Estimates for ideal, clean interfaces

Within surrogate r2SCAN+rVV10, In(101) in contact with N-ended MoN(11−20) (remark: this method has passed no lab check, and failed one on pairs that react) is found to have a work of separation of 0.9 J/m2.

Within surrogate r2SCAN+rVV10, P6_3/mmc Mg(10-10)/Pm-3m BaZrO3(110) (remark: this method failed a lab check: work of separation) is found to have a work of separation of 1.05 J/m2.

Within surrogate r2SCAN+rVV10, Pm-3m YPt3(111)/R-3m Ba3As2O8(0001) (remark: this method failed a lab check: work of separation) is found to have a work of separation of 1.06 J/m2.

Pbcn AlTaO4(010) on F-43m ThNiSn(110) was studied in surrogate r2SCAN+rVV10, where its work of separation equals 1.32 J/m2.